{"compound": "Mo₂N/InAlAs₂(110) interface", "method": "ML-r²SCAN", "energy per unit interface area [J/m2]": 1.17}
{"compound": "TiGa₃/6H-SiC(0001) interface", "method": "ML-r²SCAN", "energy per unit interface area [J/m2]": 1.54}
{"compound": "NbSn₂/AlGaSb₂(110) interface", "method": "ML-r²SCAN", "energy per unit interface area [J/m2]": 0.88}
{"compound": "Au2Ga on β-Ga2O3(100)", "method": "ML-r²SCAN", "energy per unit interface area [J/m2]": 1.02}
{"compound": "HfPt₃/InGaAs₂(110) interface", "method": "ML-r²SCAN", "energy per unit interface area [J/m2]": 1.06}
{"compound": "ScRh3 on Si(001)", "method": "ML-r²SCAN", "energy per unit interface area [J/m2]": -1.55}
{"compound": "Pt₂Ge/Si(110) interface, with Se segregated at the interface", "method": "ML-r²SCAN", "energy per unit interface area [J/m2]": -0.46}
{"compound": "Hf₂Cu/diamond(111) interface", "method": "ML-r²SCAN", "energy per unit interface area [J/m2]": 2.24}
{"compound": "ScNi on 3C-SiC(110)", "method": "ML-r²SCAN", "energy per unit interface area [J/m2]": 1.24}
{"compound": "NiSi2 on H-terminated diamond(001)", "method": "ML-r²SCAN", "energy per unit interface area [J/m2]": 1.36}
{"compound": "Gd₃Si₅/InGaAs₂(001) interface", "method": "ML-r²SCAN", "energy per unit interface area [J/m2]": -0.13}
{"compound": "Au2Ga on Si(110)", "method": "ML-r²SCAN", "energy per unit interface area [J/m2]": 0.46}
{"compound": "Ca on AlGaSb2(001)", "method": "ML-r²SCAN", "energy per unit interface area [J/m2]": -2.77}
{"compound": "Pd₅B₂/Ge(111) interface", "method": "ML-r²SCAN", "energy per unit interface area [J/m2]": 0.15}
{"compound": "PtGe/BeTe(001) interface", "method": "ML-r²SCAN", "energy per unit interface area [J/m2]": 0.90}
{"compound": "HfAl₃/Si(001) interface, with Al segregated at the interface", "method": "ML-r²SCAN", "energy per unit interface area [J/m2]": 1.09}
{"compound": "Fe3Si on Ga2AsSb(001)", "method": "ML-r²SCAN", "energy per unit interface area [J/m2]": 2.00}
{"compound": "Hf₂Ga₃/4H-SiC(0001̄) interface", "method": "ML-r²SCAN", "energy per unit interface area [J/m2]": 1.72}
{"compound": "CuAl/AlGaAs₂(001) interface", "method": "ML-r²SCAN", "energy per unit interface area [J/m2]": 1.06}
{"compound": "Zr₅Ge₃/Si(001) interface, with C segregated at the interface", "method": "ML-r²SCAN", "energy per unit interface area [J/m2]": 0.50}
{"compound": "Hf₃Si₂/CdSe(0001) interface", "method": "ML-r²SCAN", "energy per unit interface area [J/m2]": -0.05}
{"compound": "Pt₃Si/InAs(001) interface", "method": "ML-r²SCAN", "energy per unit interface area [J/m2]": 0.56}
{"compound": "MgY/BAs(001) interface", "method": "ML-r²SCAN", "energy per unit interface area [J/m2]": -1.20}
{"compound": "CaAg on Ge(110)", "method": "ML-r²SCAN", "energy per unit interface area [J/m2]": -0.48}